Surrogate-model predictions

monoclinic ZrO2, complex formed by an oxygen-site vacancy and a manganese interstitial by ML-HSE06 (remark: shallow levels aren't counted) → (+4/+5) CTL above the VBM 1.55 eV
4H-SiC, complex formed by an arsenic-for-silicon substitution and a cobalt interstitial by ML-estimated HSE06 → binding energy ((As_Si–Co_i) (q = 0) formed from As_Si (q = +1) + Co_i (q = -1), energy cost of separating the pair) 0.71 eV
diamond cubic Si in Fd-3m, Fe on Si's site next to interstitial Cu by ML-predicted HSE06 (remark: shallow levels aren't counted) → (0/+1) CTL above the VBM 0.89 eV
rutile (TiO2), complex formed by a fluorine-for-oxygen substitution and a zirconium-for-titanium substitution by ML-predicted HSE06 → binding energy ((F_O–Zr_Ti) (q = 0) formed from F_O (q = 0) + Zr_Ti (q = 0), energy cost of separating the pair) -0.08 eV
orthorhombic YF3, diffusion of interstitial gallium, charge state +1 by ML-estimated r2SCAN → migration barrier 0.87 eV
diamond-cubic Ge in Fd-3m, complex formed by substitutional oxygen and a nitrogen interstitial by surrogate HSE06 → binding energy ((O_Ge–N_i) (q = -1) formed from O_Ge (q = 0) + N_i (q = -1), energy cost of separating the pair) 1.86 eV
zinc-blende GaAs in F-43m, complex formed by a nitrogen-for-arsenic substitution and a scandium-for-gallium substitution by ML-predicted HSE06 → binding energy ((N_As–Sc_Ga) (q = 0) formed from N_As (q = 0) + Sc_Ga (q = 0), energy cost of separating the pair) 0.54 eV
wurtzite AlN in P63mc, Ga on N's site next to a vacancy of N by surrogate HSE06 → binding energy (p-type limit, EF = Ev, energy cost of separating the pair) -2.7 eV
ferroelectric orthorhombic HfO2, complex formed by a boron-for-hafnium substitution and a nitrogen-for-oxygen substitution by ML-predicted HSE06 (remark: shallow levels aren't counted) → (-8/-4) CTL above the VBM 6.08 eV
CdTe in F-43m, Ti migration by the interstitial mechanism, zinc-blende, charge +1 by estimated r2SCAN → migration barrier 1.03 eV
α-quartz GeO2, complex formed by a sodium-for-germanium substitution and a tin-for-germanium substitution by ML-estimated HSE06 → binding energy ((Na_Ge–Sn_Ge) (q = +1) formed from Na_Ge (q = +1) + Sn_Ge (q = 0), energy cost of separating the pair) 0.67 eV
zinc-blende Si0.5Ge0.5, complex formed by a carbon-for-silicon substitution and a carbon interstitial, an ordered alloy by estimated HSE06 → binding energy ((C_Si–C_i) (q = +1) formed from C_Si (q = 0) + C_i (q = +1), energy cost of separating the pair) 1.26 eV
zinc-blende ZnTe, diffusion of interstitial gold, charge state +1 by ML-r2SCAN → migration barrier 0.38 eV
zinc-blende ZnS, diffusion of interstitial lithium, charge state +1 by estimated r2SCAN → migration barrier 0.57 eV
wurtzite GaN, complex formed by a tungsten-for-gallium substitution and a native nitrogen interstitial by ML-predicted HSE06 → binding energy ((W_Ga–N_i) (q = +3) formed from W_Ga (q = +2) + N_i (q = +1), energy cost of separating the pair) -0.06 eV
Sc2O3 in Ia-3, Fe migration by the interstitial mechanism, bixbyite, charge 0 by ML-estimated r2SCAN → migration barrier 0.93 eV
2H-WS2 in P6_3/mmc, complex formed by an yttrium-for-tungsten substitution and a nickel interstitial by ML-predicted HSE06 → binding energy (EF = Ev + Eg/2, energy cost of separating the pair) 0.9 eV
GaSb-I, complex formed by a chromium interstitial and a vanadium interstitial by ML-HSE06 → binding energy ((Cr_i–vanadium_i) (q = +2) formed from Cr_i (q = +1) + vanadium_i (q = +1), energy cost of separating the pair) 0.25 eV
zinc-blende ZnSe, diffusion of interstitial phosphorus, charge state -1 by ML-HSE06 → migration barrier 0.88 eV
zinc-blende InP in F-43m, Be on In's site next to Ga on P's site by ML-HSE06 (remark: shallow levels aren't counted) → (0/+1) CTL above the VBM 0.46 eV
β-Ga2O3 in C2/m, Na on Ga's site next to interstitial Cl by ML-estimated HSE06 (remark: shallow levels aren't counted) → (+1/+2) CTL above the VBM 0.4 eV
bcc W, vacancy-assisted diffusion of substitutional iodine on tungsten sites by ML-estimated r2SCAN → migration barrier 2.19 eV
alpha-quartz SiO2, complex formed by a nitrogen-for-oxygen substitution and a chromium interstitial by ML-HSE06 (remark: shallow levels aren't counted) → (+1/+2) CTL above the VBM 0.85 eV
theta-Al2O3, complex formed by a silver-for-aluminum substitution and a tellurium-for-oxygen substitution by estimated HSE06 (remark: shallow levels aren't counted) → (0/+2) CTL above the VBM 1.76 eV
tetragonal rutile SnO2, complex formed by a calcium-for-tin substitution and a sodium-for-tin substitution by surrogate HSE06 → binding energy ((Ca_Sn–Na_Sn) (q = +1) formed from Ca_Sn (q = 0) + Na_Sn (q = +1), energy cost of separating the pair) 2.14 eV
ceria (CeO2) in Fm-3m, K on Ce's site next to Sr on Ce's site by ML-estimated HSE06 → binding energy (neutral defects, energy cost of separating the pair) 1.07 eV
C-type Y2O3, complex formed by a chlorine-for-oxygen substitution and a magnesium-for-yttrium substitution by estimated HSE06 (remark: shallow levels aren't counted) → (0/+2) CTL below the CBM 4.92 eV
cuprite Cu2O, diffusion of interstitial beryllium, charge state +2 by ML-predicted r2SCAN → migration barrier 0.63 eV
hafnon (HfSiO4), complex formed by a boron-for-silicon substitution and a sulfur-for-oxygen substitution by ML-estimated HSE06 → binding energy ((B_Si–S_O) (q = +3) formed from B_Si (q = +1) + S_O (q = +2), energy cost of separating the pair) 4.56 eV
antiferrodistortive TiSrO3, complex formed by a fluorine-for-oxygen substitution and an yttrium-for-strontium substitution by surrogate HSE06 → binding energy (neutral defects, energy cost of separating the pair) -0.2 eV
InGaZnO4 in P2/m, Hf on Ga's site next to a vacancy of Ga, an ordered alloy by estimated HSE06 → binding energy ((Hf_Ga–V_Ga) (q = -2) formed from Hf_Ga (q = +1) + V_Ga (q = -3), energy cost of separating the pair) 1.57 eV
Si2N2O in Cmc2_1, complex formed by an aluminum-for-silicon substitution and a fluorine interstitial by ML-HSE06 → binding energy (n-type limit, EF = Ec, energy cost of separating the pair) -1.2 eV